Values estimated by a neural network.

Mg2ZnGe3Ru6 in Cmmm, no. 65 by ML-r2SCAN -> B/G 2.06